These calculated values have been blurred a little, so none is exact

According to approximate r2SCAN meta-GGA, Ga migration by the vacancy mechanism in Al2O3 [C2/m] (θ-phase, on Al's site, paired with a vacancy of Al, charge -3) has a ΔE_m ([0 1 0] direction) of 2.33 eV.

At the approximate r2SCAN meta-GGA level, Si migration by the vacancy mechanism in TiO2 [P42/mnm] (rutile, on Ti's site, paired with a vacancy of Ti, charge -4) shows a migration barrier for 3D diffusion of 1.64 eV.